Surrogate-model predictions

ML-r²SCAN+rVV10 run on LaNi2(111)/Hf3Te2(001) stack finished: ideal work of separation = 1.15 J/m²
ML-r²SCAN+rVV10 run on Im-3m Fe(100) on I4/mmm Pt2Si(101) finished: ideal work of separation = 3.24 J/m²